Rough figures, taken from calculations and perturbed at random.

The approximate DFT (r2SCAN) number for the (0/+1) charge transition level above the VBM of Ga on the As site next to Se substituting for As in cubic GaAs is about 0.48 eV.
The (-1/0) charge transition level above the VBM obtained with approximate PBE0 for Mg on Si's site next to interstitial F in α-quartz SiO2 (P3221) (remark: Mg_Si–F_i(0) can rearrange into a lower defect; Mg_Si–F_i(-1) can rearrange into a lower defect; Mg_Si–F_i can rearrange into a lower defect) is 2.25 eV.
Approximate DFT (r2SCAN) | Mg substituting for Si next to O substituting for C in 4H-SiC | (-1/0) charge transition level above the VBM | about 2.66 eV
Applied to Si substituting for Hf next to an interstitial F atom in m-HfO₂ (remark: Si_Hf–F_i(+2) can rearrange into a lower defect; the host may rearrange around Si_Hf–F_i(0); Si_Hf–F_i can rearrange into a lower defect; the host may rearrange around Si_Hf–F_i(+2)), approximate DFT (r2SCAN) gives the (0/+2) charge transition level above the VBM as -0.62 eV.
In approximate DFT (r2SCAN), the (0/+1) charge transition level above the VBM associated with Be substituting for Si next to Ga substituting for Si in 4H-SiC (remark: Be_Si–Ga_Si(+1) may not be converged; at or just beyond a band edge in HSE06) is about 0.34 eV.
For the (-1/+1) charge transition level above the VBM of Ge on Si's site next to Si on N's site in beta-Si3N4 (P63/m) (remark: Ge_Si–Si_N(+1) can rearrange into a lower defect; the host may rearrange around Ge_Si–Si_N(+1); Ge_Si–Si_N can rearrange into a lower defect), approximate DFT (r2SCAN) yields about 1.14 eV.
Approximate hybrid DFT (HSE06) (+1/+2) charge transition level above the VBM for La substituting for Zr in HfZrO₄ (#7, ordered mixed crystal) (remark: the host may rearrange around La_Zr(+1); the host may rearrange around La_Zr(+2)): about 0.52 eV.
For the (0/+1) charge transition level above the VBM for S substituting for N next to a B-site vacancy in cubic BN (remark: S_N–v_B(0) has rearranged away from the named sites), the approximate PBE0 value is 1.45 eV.
In approximate hybrid DFT (HSE06), the (-1/0) charge transition level above the VBM associated with a vacancy of Ca next to a vacancy of Ca in CaF2 (Fm-3m) (remark: the host may rearrange around v_Ca–v_Ca(0); the host may rearrange around v_Ca–v_Ca(-1)) is about 1.26 eV.
With approximate hybrid DFT (HSE06), the (-4/-2) charge transition level above the VBM for Ca substituting for Zr next to Ca substituting for Zr in baddeleyite (ZrO₂) (remark: the host may rearrange around Ca_Zr–Ca_Zr(-2)) is 2.00 eV.
[approximate PBE0] The (+1/+2) charge transition level above the VBM for Mg substituting for Si next to an interstitial F atom in α-quartz SiO₂ (#154) (remark: Mg_Si–F_i(+2) can rearrange into a lower defect; the host may rearrange around Mg_Si–F_i(+2); Mg_Si–F_i(+1) can rearrange into a lower defect; the host may rearrange around Mg_Si–F_i(+1); Mg_Si–F_i can rearrange into a lower defect) is about 0.7 eV.
With approximate hybrid DFT (HSE06), the (+1/+3) charge transition level above the VBM for Si substituting for Ga next to an O-site vacancy in beta-Ga₂O₃ (#12) (remark: Si_Ga–v_O(+3) has rearranged away from the named sites) is 2.65 eV.
Note on Zr substituting for Sc next to an O-site vacancy in cubic Sc₂O₃: (+2/+3) charge transition level above the VBM with approximate DFT (r2SCAN) is about 2.00 eV.
